Estimates, from a fitted model

# ML-estimated band gap [electronvolts]; ML-estimated Debye θ [kelvin]; ML-estimated formation enthalpy [eV per atom]
Rb2I6Se = 1.27, 109, -0.72
C2/c Cu3Hf2KO6 = 3.35, 326, -2.33